| Compound | Space group | Case | Functional | Remark | Result |
|---|---|---|---|---|---|
| Pt3Si–amorphous silica interface | - | - | ML-DFT-r2SCAN | a learned potential made the glass | work per unit area to separate the interface without relaxation 0.35 J/m^2 |
| Hf2Pd/cadmium telluride (001) metal-semiconductor junction | - | - | ML-r2SCAN with HSE06 band edges | this method failed a lab check | electron injection barrier 0.35 eV |
| monoclinic Ba2 Mn4 O15 Sr1 Ti2 | P2/m | - | ML-r2SCAN+U | - | average linear thermal expansivity at T = 300 K 8.6 10⁻⁶/K |
| Hf7Sn | Fm-3m | - | ML-DFT-r2SCAN | - | ħω_p 3.81 eV |
| Mn3Ni21AgH8Au7 | P-6 | - | ML-DFT-r2SCAN | - | predicted bandgap energy 0.00 eV |
| triclinic K1 Mn2 Na1 O8 | P-1 | - | ML-DFT-r2SCAN | - | conduction-band effective mass 8.3 m_e |
| LaCoIrZn2 | Immm | - | ML-DFT-HSE06 | - | predicted bandgap energy 0.00 eV |
| cubic iridium (Ir) | Fm-3m | dilute Co solute | ML-DFT-r2SCAN | - | enthalpy of dissolution of the solute from its elemental form 0.12 eV |
| Al0.74Si0.26O1.27N0.24 glass | - | - | ML-r2SCAN with HSE06's shift | a learned potential made the glass; this method failed a lab check | predicted optical band gap E_g from the Tauc plot 5.39 eV |
| orthorhombic I5 Na2 Pd1 | Cmcm | - | ML-r2SCAN+rVV10 | - | ħω_p 2.42 eV |
| Hf24ZrSi7O64 | P-42m | - | ML-DFT-r2SCAN | - | effective mass of a hole (m*_h) 5.1 m_e |
| monolayer BiOBr on NbC(100) | - | - | ML-r2SCAN+rVV10 | - | energy per unit area to separate the interface into unrelaxed slabs 0.45 J/m^2 |